## amorphous La61Al39 oxynitride with 61% N
ML-r²SCAN+rVV10 results
remark: a learned potential made the glass
mass per unit volume: 5.4 g/cm3